Estimated by a model fitted to DFT

diamond-cubic C (space group Fd-3m, #227), interstitial B (B<sub>i</sub>) diffusion, +3 charge state by ML-predicted r²SCAN → migration barrier 1.26 eV
diamond-cubic Ge (space group Fd-3m, #227), interstitial Au (Au<sub>i</sub>) diffusion, +1 charge state by estimated r²SCAN → migration barrier 0.2 eV
polar orthorhombic HfO<sub>2</sub> (space group Pca2<sub>1</sub>, #29), interstitial Si (Si<sub>i</sub>) diffusion, +2 charge state by ML-estimated r²SCAN → migration barrier 1.81 eV
3C-SiC (space group F-43m, #216), diffusion of the Ni<sub>C</sub>-V<sub>C</sub> complex, -2 charge state by ML-estimated r²SCAN → migration barrier 4.62 eV